Approximate values from a learned model for materials that may not exist (not simulated directly)

Calculations on the In$_{0.3125}$Al$_{0.5}$Ga$_{0.1875}$As/Al$_{0.5625}$Ga$_{0.4375}$As$_{0.3125}$P$_{0.6875}$ heterojunction (substrate: GaP(001)) with ML-HSE06 with spin–orbit coupling (remark: this method failed a lab check) yield a ΔE$_{v}$ (In$_{0.3125}$Al$_{0.5}$Ga$_{0.1875}$As relative to Al$_{0.5625}$Ga$_{0.4375}$As$_{0.3125}$P$_{0.6875}$) of 0.6 eV.
Calculations on the MgSeTe (Te content 93.75%)/CdTe heterojunction (substrate: In$_{0.875}$Ga$_{0.125}$As(110)) with ML-HSE06 with spin–orbit coupling (remark: this method failed a lab check) yield a ΔE$_{v}$ (MgSe$_{0.0625}$Te$_{0.9375}$ relative to CdTe) of -0.8 eV.
With ML-HSE06 with spin–orbit coupling, we obtain for the GaAsSb (Sb content 31.25%)/AlP heterojunction (substrate: GaAs$_{0.4375}$P$_{0.5625}$(001)) (remark: this method failed a lab check) a ΔE$_{v}$ (GaAs$_{0.6875}$Sb$_{0.3125}$ relative to AlP) of 1.7 eV.
With ML-HSE06 with spin–orbit coupling, we obtain for the InGaP (In content 43.75%)/Al$_{0.875}$Ga$_{0.125}$As$_{0.8125}$Sb$_{0.1875}$ heterojunction (substrate: InP(001)) (remark: this method failed a lab check) a ΔE$_{v}$ (In$_{0.4375}$Ga$_{0.5625}$P relative to Al$_{0.875}$Ga$_{0.125}$As$_{0.8125}$Sb$_{0.1875}$) of -0.1 eV.
Calculations on the AlAsSb (Sb content 18.75%)/Ge heterojunction (substrate: GaAs(110)) with ML-HSE06 with spin–orbit coupling (remark: this method failed a lab check) yield a ΔE$_{v}$ (AlAs$_{0.8125}$Sb$_{0.1875}$ relative to Ge) of -0.9 eV.
Calculations on the In$_{0.8125}$Al$_{0.1875}$As$_{0.5}$P$_{0.5}$/In$_{0.3125}$Al$_{0.6875}$As$_{0.875}$P$_{0.125}$ heterojunction (substrate: CdS$_{0.8125}$Te$_{0.1875}$(001)) with ML-HSE06 with spin–orbit coupling (remark: this method failed a lab check) yield a ΔE$_{v}$ (In$_{0.8125}$Al$_{0.1875}$As$_{0.5}$P$_{0.5}$ relative to In$_{0.3125}$Al$_{0.6875}$As$_{0.875}$P$_{0.125}$) of 0.0 eV.
With ML-HSE06 with spin–orbit coupling, we obtain for the MgSSe (Se content 43.75%)/AlAs heterojunction (substrate: InP(001)) (remark: this method failed a lab check) a ΔE$_{v}$ (MgS$_{0.5625}$Se$_{0.4375}$ relative to AlAs) of -1.8 eV.
With ML-HSE06 with spin–orbit coupling, we obtain for the AlGaAs (Al content 62.5%)/AlAsSb (Sb content 50%) heterojunction (substrate: GaAs(001)) (remark: this method failed a lab check) a ΔE$_{v}$ (Al$_{0.625}$Ga$_{0.375}$As relative to AlAs$_{0.5}$Sb$_{0.5}$) of -0.6 eV.